Machine-learning estimates, not calculations

{"compound": "Pm-3m VRh3(100) covered by P-3m1 TiTe2(0001)", "method": "surrogate r²SCAN+rVV10", "W_sep [J/m2]": 2}
{"compound": "F-43m CdTe(100) covered by Fm-3m Co2FeAl(100)", "method": "surrogate r²SCAN+rVV10", "remark": "this method failed a lab check: work of separation", "W_sep [J/m2]": 2}
{"compound": "F-43m CdS(100) covered by Pnma SrNbO3(010)", "method": "surrogate r²SCAN+rVV10", "remark": "this method failed a lab check: work of separation", "W_sep [J/m2]": 1.5}
{"compound": "F-43m AlP(100) covered by P4/nmm Ta2Se(001)", "method": "surrogate r²SCAN+rVV10", "remark": "this method failed a lab check: work of separation", "W_sep [J/m2]": 0.4}
{"compound": "P4/mcc NbTe4(110) covered by R-3c Ni3C(10-14)", "method": "surrogate r²SCAN+rVV10", "W_sep [J/m2]": 2.3}
{"compound": "I-42d CuGaSe2(110) covered by Fm-3m Al(100)", "method": "surrogate r²SCAN+rVV10", "remark": "this method failed a lab check: work of separation", "W_sep [J/m2]": 0.9}
{"compound": "I-42d CuGaSe2(101) covered by P6_3/mmc Ta2GaC(0001)", "method": "surrogate r²SCAN+rVV10", "remark": "this method failed a lab check: work of separation", "W_sep [J/m2]": 2.8}
{"compound": "C2/m Sr2Ru3O10(100) covered by Pm-3m VIr3(110)", "method": "surrogate r²SCAN+rVV10", "W_sep [J/m2]": 3.1}
{"compound": "P6_3/mmc PtSn(10-11) covered by C2/m Ni3Sn4(20-1)", "method": "surrogate r²SCAN+rVV10", "W_sep [J/m2]": 2.3}
{"compound": "P4/mmm CoPt(001) on F-43m BN(110)", "method": "surrogate r²SCAN+rVV10", "remark": "this method failed a lab check: work of separation", "W_sep [J/m2]": 2.5}
{"compound": "P3_221 SiO2(10-10) covered by Pm-3m ScPd3(111)", "method": "surrogate r²SCAN+rVV10", "remark": "this method failed a lab check: work of separation", "W_sep [J/m2]": 2.9}
{"compound": "I4/mmm SnF4(001) covered by F-43m NiMnSb(110)", "method": "surrogate r²SCAN+rVV10", "remark": "this method failed a lab check: work of separation", "W_sep [J/m2]": 1}